These calculated values have been blurred a little, so none is exact.

Turning to N on O's site next to Na on Zn's site in wurtzite ZnO (P63mc) (remark: a level of Na_Zn may be missing), the approximate HSE06 E_bind (energy cost of separating the pair) for neutral defects amounts to 1.3 eV.
The table lists the approximate PBE0 (+3/+2) level relative to the valence band maximum for the (Sc_Hf–N_O) defect complex in monoclinic HfO2 (remark: N_O–Sc_Hf(+3) has rearranged away from the named sites) as about 1.95 eV.
The work of separation W_sep that approximate r2SCAN+rVV10 assigns to P6/mmm TiB2(10-12) on F-43m AlSb(110) (remark: this method failed a lab check: work of separation) is about 2.30 J/m².
For the (v_N–C_N) defect complex in β-Si3N4 (P63/m), the E_bind (energy cost of separating the pair) for C_N (q = -1) + v_N (q = -2) ⇌ (C_N–v_N) (q = -3) at the approximate HSE06 level of theory is -1.1 eV.
Note on Te replacing Ge or Si at the interface between Ge and the Si(111) substrate (1.95×10¹⁴ per cm²): E_rel (substitutional, Si atomic layer 2, main interface site = 0) with approximate r2SCAN is about 0.02 eV.
Density functional theory with approximate HSE06 puts the E_bind (energy cost of separating the pair) for neutral defects for the (Si_C–S_C) defect complex in cubic diamond (C) at -0.07 eV.
Density functional theory with approximate HSE06 + spin-orbit coupling puts the conduction band lineup (ZnS0.6875Se0.0625Te0.25 measured from AlAs0.3125P0.6875) for the AlAsP (68.75% P)/ZnS0.6875Se0.0625Te0.25 heterojunction, (110) orientation, at the in-plane lattice constant of Ge (remark: this method failed a lab check: barrier for electrons) at -0.13 eV.
Note that the approximate r2SCAN+rVV10 with HSE06 band edges conduction band lineup (In2Se3-tet measured from PbI2) for a bilayer with In2Se3-tet on top of PbI2 is 0.42 eV.
